According to ML-r²SCAN, AlSi<sub>2</sub>AsTe<sub>6</sub> (R3) (remark: without LO-TO splitting) has a maximum zone-center phonon frequency (no LO-TO splitting) of 452 1/cm.
At the ML model of a dielectric-dependent hybrid + SOC level, the interface of LaGaO<sub>3</sub> with KTa<sub>x</sub>Nb<sub>1−x</sub>O<sub>3</sub> (x = 0.25), pseudomorphic on LSAT(001) (remark: this method failed a lab check) shows a barrier height for electrons going from LaGaO<sub>3</sub> to KTa<sub>0.25</sub>Nb<sub>0.75</sub>O<sub>3</sub> of -2.7 eV.
According to ML-HSE06, the (31-2) surface plane of K<sub>3</sub>GdSc<sub>2</sub>O<sub>6</sub> (C2/m) (from the bulk band edges) has an ionisation energy of 4.7 eV.
According to ML-HSE06 + SOC, In0.125Ga0.875As/Al0.0625In0.9375As0.9375Sb0.0625 on GaAs(001) (remark: this method failed a lab check) has a barrier height for electrons going from In<sub>0.125</sub>Ga<sub>0.875</sub>As to Al<sub>0.0625</sub>In<sub>0.9375</sub>As<sub>0.9375</sub>Sb<sub>0.0625</sub> of -0.4 eV.